compound, space group, functional, enthalpy of formation [eV atom⁻¹]
AgAl3GeHgTe8, "P21, no. 4", ML-r2SCAN+rVV10, -0.32